Rough figures, taken from calculations and perturbed at random

According to approximate HSE, Fᵢ-La_Hf in monoclinic HfO₂ (remark: the host may rearrange around La_Hf–F_i(0); the host may rearrange around F_i(0); F_i can rearrange into a lower defect) has a binding energy (positive if they attract) (La_Hf(0) + F_i(0) → La_Hf–F_i(0)) of 2.19 eV.